A fitted model's guesses for possibly hypothetical materials (not simulated directly):

Calculations on Al1 Ir3 U2 (R-3m) with ML-DFT-r2SCAN yield a shear modulus of 80 GPa. With ML-DFT-r2SCAN, we obtain for O2 Tl2 Zn1 (Ibam) a shear modulus of 9 GPa. Calculations on DyRh3O (Pm-3m) with ML-DFT-PBEsol yield a shear modulus of 76 GPa. Calculations on Lu2V2N3 (C2/m) with ML-DFT-r2SCAN yield a shear modulus of 126 GPa. Calculations on Al7 Mg8 Rh7 Ru7 Zn1 (Pm) with ML-DFT-r2SCAN yield a shear modulus of 82 GPa. Calculations on TlCuAsO3 (P213) with ML-r2SCAN+rVV10 yield a shear modulus of 14 GPa. With ML-DFT-r2SCAN, we obtain for As1 Li4 P2 Sr1 (P4/mmm) a shear modulus of 34 GPa. Calculations on Y4ScPd2Cd (I4/mcm) with ML-DFT-r2SCAN yield a shear modulus of 19 GPa.